Learned estimates of DFT results for real and hypothetical materials (not calculations):

ML-r²SCAN gives lithium tellurate in Pbcn a shear modulus μ of 52 GPa.
ML-r2SCAN with HSE06 band edges predicts that an oxygen vacancy defect in gallia in C2/m (in the growth that favours it most) (remark: further charges may be stable) has a defect formation energy at mid-gap of -0.1 eV.
ML-r2SCAN with HSE06 band edges predicts that Mo2B on top of SiGe (110) (remark: this method failed a lab check) has an n-type Schottky barrier height of 0.6 eV.
ML-r²SCAN gives a (22-43) slab of Hf3O (hafnium oxide) in R-3m a work function of 3.6 eV.
ML-r²SCAN predicts that KWO2(AsO4) in Pnma (remark: without LO-TO splitting) has a highest optical phonon frequency at Γ of 1035 cm⁻¹.
ML-HSE06 with spin–orbit coupling gives the ZnO–Mg0.25Cd0.25Zn0.5O heterointerface on GaN(0001) (remark: this method failed a lab check) a conduction band step from the first layer to the second layer of -0.3 eV.
ML-r²SCAN predicts that BaAl2O4 in P-31m (at 300 K) has a lattice thermal conductivity κ_pure of isotopically pure material of 2.8 W m⁻¹ K⁻¹.
ML-r²SCAN predicts that a (0001) slab of Ta2ZnN (tantalum zinc nitride) in P-3m1 has a work function of 4.4 eV.